Values estimated by a neural network for known or invented materials

ML-DFT-HSE06 gives a (100)-oriented GeS2 surface (No. 122) (from the bulk band edges) a valence band maximum below the vacuum level of 7.35 eV.

ML-DFT-HSE06 gives a (110)-oriented LuOAt surface (No. 129) (from the bulk band edges) a valence band maximum below the vacuum level of 5.73 eV.

ML-DFT-HSE06 gives the (001) surface of Hg2Mn3O8 (C2/m) (from the bulk band edges) a valence band maximum below the vacuum level of 6.87 eV.

ML-DFT-HSE06 gives the (010) surface of Ba4PdTi2O10 (Cmce) (from the bulk band edges) a valence band maximum below the vacuum level of 4.43 eV.

ML-DFT-HSE06 gives a (010)-oriented C5H8FNO2 surface (No. 19) (from the bulk band edges) a valence band maximum below the vacuum level of 7.37 eV.

ML-DFT-HSE06 gives a (001)-oriented CsGe2 surface (No. 62) (from the bulk band edges) a valence band maximum below the vacuum level of 2.86 eV.

ML-DFT-r2SCAN predicts that the (010) surface of Sr4LuNbO8 (Cmmm) (from the bulk band edges) has a valence band maximum below the vacuum level of 3.94 eV.

ML-r²SCAN+rVV10 predicts that the (010) surface of NH4SbSe2 (P21/c) (from the bulk band edges) has a valence band maximum below the vacuum level of 5.04 eV.